Estimates for ideal, clean interfaces

estimated r2SCAN+rVV10 gives Fm-3m Au(111) on P63/mmc Be(10-10) an interfacial work of separation of 2.84 J m-2.
estimated r2SCAN+rVV10 gives P6_322 Ni3N(0001)/I4/mmm MoSi2(110) an interfacial work of separation of 4.78 J m-2.
estimated r2SCAN+rVV10 predicts that I-43d Y2C3(100)/Pm-3m ThRh3(100) has an interfacial work of separation of 3.97 J m-2.
estimated r2SCAN+rVV10 predicts that Aea2 Si2CN4(100) on P4/mbm RbAlF4(001) has an interfacial work of separation of 0.15 J m-2.